Crystal, Functional, Remark, Hole barrier from the first layer into the second [eV]
"In0.4375Ga0.5625As/In0.25Al0.625Ga0.125As, pseudomorphic on AlP(110)", ML-HSE06 + spin-orbit coupling, this method failed a lab check, 0.43
"In0.3125Al0.3125Ga0.375As/indium phosphide, pseudomorphic on GaAs(001)", ML-HSE06 + spin-orbit coupling, this method failed a lab check, 0.26
"gallium arsenide/In0.4375Al0.5625As0.3125P0.1875Sb0.5, pseudomorphic on GaAs(110)", ML-HSE06 + spin-orbit coupling, this method failed a lab check, -0.55
"Zn0.0625Cd0.9375Te/Hg0.3125Mg0.6875Te, pseudomorphic on CdTe(001)", ML-HSE06 + spin-orbit coupling, this method failed a lab check, 0.25
Hg0.1875Cd0.8125S0.75Te0.25/AlSb on GaSb(001), ML-HSE06 + spin-orbit coupling, this method failed a lab check, -0.91
"indium phosphide/Al0.75Ga0.25As0.5625Sb0.4375, pseudomorphic on In0.269Ga0.731As(110)", ML-HSE06 + spin-orbit coupling, this method failed a lab check, -0.49
"In0.9375Ga0.0625As0.75P0.25/In0.25Al0.25Ga0.5Sb, pseudomorphic on InP(001)", ML-HSE06 + spin-orbit coupling, this method failed a lab check, -0.85
"InP0.125Sb0.875/In0.4375Al0.5625As0.125Sb0.875, pseudomorphic on GaSb(110)", ML-HSE06 + spin-orbit coupling, this method failed a lab check, 0.38